Rough figures, taken from calculations and perturbed at random

- ZnSe (F-43m), Cr(i), q = +1, zinc-blende, unpaired electrons: 5: approximate HSE06 kinetic barrier to long-range diffusion (in all three dimensions) 0.04 eV
- ZrSiO4 (I41/amd), manganese migration by the interstitial mechanism, zircon-type, charge 0, unpaired electrons: 3: approximate HSE06 migration energy (along [0 0 1]) 0.17 eV
- Al, Mn_Al with a neighbouring V_Al, fcc: approximate r2SCAN migration barrier (in all three dimensions) 0.61 eV
- zinc-blende InP, +1 state of N_P–V_P pair: approximate HSE06 hopping barrier for long-range diffusion (in all three dimensions) 2.12 eV
- tetragonal SrTiO3, vacancy-mediated S_O (V_O partner) [+2]: approximate r2SCAN rate-limiting migration barrier (in all three dimensions) 0.46 eV
- Cu2O (Pn-3m), interstitial As in charge state +1, cuprite: approximate r2SCAN (remark: The lowest form's or the saddle's largest moves, in the smaller cell and then in HSE06, add up to over 0.8 Å, so HSE06's value is less sure) hopping barrier for long-range diffusion (in all three dimensions) 0.51 eV
- Al2O3 (R-3c), interstitial Fe diffusion, corundum, charge +3, unpaired electrons: 1: approximate r2SCAN (remark: 1 of the search's elastic bands or relaxations gave no result, which could hide a lower path; If the spin changes on the way, to 3 unpaired electrons, the barrier in r2SCAN in the smaller cell could be as low as 3.35 eV; If the spin changes on the way, to 5 unpaired electrons, the barrier in r2SCAN could be as low as 2.87 eV; In HSE06 the form with 5 unpaired electrons is 0.38 eV lower, and its own barrier is 2.80 eV) kinetic barrier to long-range diffusion (along [0 0 1]) 3.84 eV
- ZnO, interstitially diffusing Sn carrying total charge +2, wurtzite: approximate r2SCAN migration enthalpy (within the (0 0 1) plane) 0.83 eV
- CaF2, Zn_Ca with a neighbouring V_Ca in the -2 charge state, fluorite-type: approximate r2SCAN activation energy for migration (in all three dimensions) 1.32 eV
- SiC, interstitial Ar atom in the 0 charge state, 3C: approximate r2SCAN migration barrier (in all three dimensions) 1.58 eV
- SiGe, +1 state of Hf(i), ordered zinc-blende, unpaired electrons: 3: approximate r2SCAN (remark: If the spin changes on the way, to 1 unpaired electrons, the barrier in r2SCAN could be as low as 1.88 eV; If the spin changes on the way, to 1 unpaired electrons, the barrier in HSE06 could be as low as 1.95 eV) energy barrier for diffusion (excluding formation) (in all three dimensions) 1.99 eV
- Ga2O3 (C2/m), Cl(O) diffusing via V(O), q = +1, β-phase: approximate r2SCAN migration barrier (along [0 1 0]) 3.37 eV
- TiO2, Ga(i) in the +3 charge state, rutile: approximate r2SCAN migration enthalpy (along [0 0 1]) 0.08 eV
- ZnTe (F-43m), Cl migration by the interstitial mechanism, zinc-blende, charge -1: approximate r2SCAN diffusion barrier (in all three dimensions) 1.3 eV